Estimates, from a fitted model

Columns: ML-estimated volume per atom [Å³]; ML-estimated highest phonon frequency [cm^-1]
Tl2As3Se6Ag: 26.3 252
Cd5Bi3Br (cadmium bismuth bromide): 28.9 145
intermetallic YbMgAl: 24.2 266
Ti2H10C3N2O5: 9.64 3108
intermetallic ErCu3Al7: 15.76 370
triclinic ScCsBP2HS9 (P-1): 23.0 1264
NiRbB3O6: 12.20 1530
ZnH4C5N10: 11.37 3450
FeMnH4OF6: 10.24 2035
Sc5S7 (scandium sulfide): 20.9 372
Sc5LiSe2S6: 21.1 388
TlAlGeS4: 25.3 517
SnAg3In3Mg6S14: 23.2 390
Ag2Mn3Cl8 (silver manganese chloride): 23.3 266
Cd3Fe4Si3SeO12: 13.48 942
RbMgAlF6 (rubidium magnesium aluminum fluoride): 13.28 683
RbAlTe4 (rubidium aluminum telluride): 36.5 320
LuFeS3 (lutetium iron sulfide): 19.75 361
Ta7Co: 17.28 222
orthorhombic CsP3NiO9 (Pnma): 15.45 1292
cubic Yb2AgS3H (F-43m): 19.00 810
Dy2Fe2Pb: 21.2 226
HGdS2O8: 11.87 1811
VNdNaKO5: 15.27 872
ordered K0.875Rb0.125Ge: 33.3 299
intermetallic Yb2Ga10Ir3: 16.92 253
monoclinic CaMgZr2Se5 (calcium magnesium zirconium selenide) (P21/c): 23.1 295
Zr3NiC4 (zirconium nickel carbide): 11.86 751
AgH9SC4Cl: 10.88 3031
P11N2O21F7: 13.86 1422
TbPdGe2 (terbium palladium germanide): 18.92 237
K2MnH10C8N2: 11.67 3222